Neural-network predictions for possibly hypothetical materials (not simulated directly).

amorphous Mg0.72Al0.25Ta0.03Ox by an ML model of a learned potential → density 3.23 g/cm³
amorphous Si-Ta-O-N (cation ratio Si:Ta = 66:34, N/(N+O) = 0.2) by an ML model of a learned potential → density 4.17 g/cm³